# Neural-network predictions for possibly hypothetical materials (not simulated directly)

Formula, Space group, Functional, Remark, "κph,min [W m⁻¹ K⁻¹]"
Ta5NbSn6, No. 139, ML-r2SCAN, "probably metallic, and in good metals electrons carry most of the heat", 0.71
CaAg2Pd, No. 156, ML-r2SCAN, "probably metallic, and in good metals electrons carry most of the heat", 0.54